Estimated by a model fitted to DFT

crystal  theory  remark  work of separation W_sep [J m⁻²]
HfGeO4 (112) (scheelite structure) with a Sr (111) overlayer  estimated r2SCAN+rVV10  this method failed a lab check: a work of adhesion's change between two substrates  2.47
orthorhombic TiSi (001)/cubic PtSn2 (110) interface  estimated r2SCAN+rVV10  -  1.76
Fm-3m NbN(100) on Fm-3m LaP(100)  estimated r2SCAN+rVV10  this method failed a lab check: work of separation  1.19
I4/mmm TiGa3(112) on Pm-3m HoHg(110)  estimated r2SCAN+rVV10  -  2.32
cubic Mg2Si (110)/cubic Cu3NbSe4 (110) interface  estimated r2SCAN+rVV10  -  0.94
tetragonal SrNb4O6 (001)/cubic Nb3Te (100) interface  estimated r2SCAN+rVV10  -  1.72
P-3m1 MgAl2C2(0001) on I41/amd CaCrO4(101)  estimated r2SCAN+rVV10  -  1.2
F-43m ZnTe(111)A on P63/mmc MoSe2(0001)  estimated r2SCAN+rVV10  -  0.26
cubic TmTl (100)/TaN (10-11) (P-62m) interface  estimated r2SCAN+rVV10  -  3.19
Pnma ZrGe(010) on Fm-3m GeTe(110)  estimated r2SCAN+rVV10  this method failed a lab check: work of separation  1.62
tetragonal AgAlTe2 (101)/cubic BAs (110) interface  estimated r2SCAN+rVV10  -  0.59
Cmcm TaB(010) on Pnma Ca2Ge(100)  estimated r2SCAN+rVV10  this method failed a lab check: work of separation  1.7
cubic Co2MnAl (110)/cubic TbTe (100) interface  estimated r2SCAN+rVV10  -  1.82
tetragonal Gd2BiO2 (001)/cubic CdO (100) interface  estimated r2SCAN+rVV10  this method failed a lab check: work of separation  2.52
Fmmm Cs2P3(111) on I-42d AgInS2(101)  estimated r2SCAN+rVV10  -  0.52
cubic Ti3AlN (100)/cubic FeCo (110) interface  estimated r2SCAN+rVV10  -  3.98
tetragonal V3S (110)/SiC (100) (F-43m) interface  estimated r2SCAN+rVV10  this method failed a lab check: work of separation  4.84
tetragonal CuInSe2 (110)/hexagonal LaSeF (0001) interface  estimated r2SCAN+rVV10  -  0.7
hexagonal Os (10-11)/orthorhombic Al4CO4 (110) interface  estimated r2SCAN+rVV10  this method failed a lab check: work of separation  1.35
I4/m Ti4O5(001) on I41/amd Mg2NF(001)  estimated r2SCAN+rVV10  this method failed a lab check: work of separation  2.23
W (110) (Im-3m)/cubic MgSc2S4 (110) interface  estimated r2SCAN+rVV10  this method failed a lab check: work of separation  1.67
hexagonal TaSi2 (0001)/tetragonal MoO2 (100) interface  estimated r2SCAN+rVV10  -  2.05
hexagonal WC (10-11)/tetragonal TiH2 (101) interface  estimated r2SCAN+rVV10  -  3.73
hexagonal Ta4AlC3 (0001)/orthorhombic BaPd (010) interface  estimated r2SCAN+rVV10  -  1.53
orthorhombic AuSn4 (110)/cubic NiAl (110) interface  estimated r2SCAN+rVV10  -  1.86
cubic YZn (111)/cubic BN (111)B interface  estimated r2SCAN+rVV10  this method failed a lab check: work of separation  3.72
cubic Ag (110)/cubic RuS2 (100) interface  estimated r2SCAN+rVV10  this method failed a lab check: work of separation  1.3
Ta2C (01−11) (anti-CdI2 structure) with a Pt3Sn (111) overlayer  estimated r2SCAN+rVV10  this method has passed no lab check, and failed one on pairs that react  3.73
cubic Co2MnGe (110)/cubic Al (100) interface  estimated r2SCAN+rVV10  -  3.38
Fd-3m LuIr2(111) on R3m MoS2(0001)  estimated r2SCAN+rVV10  this method failed a lab check: work of separation  1.79
P4/mbm Hf3Ge2(110) on Fm-3m Ni(110)  estimated r2SCAN+rVV10  -  4.56
P213 PtAl(100) on P42/mnm TaO2(100)  estimated r2SCAN+rVV10  -  1.56